# Surrogate-model predictions for real and hypothetical materials (not calculations)

| formula | space group | theory | result |
|---|---|---|---|
| Nb4W3Au | No. 115 | ML-r2SCAN meta-GGA | elastic stiffness C44 63.7 GPa |
| Ti4TaPd3 | No. 123 | ML-r2SCAN meta-GGA | incompressibility K 157 GPa |